compound  space group  method  remark  result
NbSn3  P-4m2  ML-r2SCAN+rVV10  -  formation energy -0.01 eV/atom
a-Sm$_{0.6}$Sc$_{0.4}$O$_{1.5}$ on top of GaN  -  ML-r2SCAN with hybrid band edges  a learned potential made the glass; this method failed a lab check; 4f levels left out  electron barrier 1.44 eV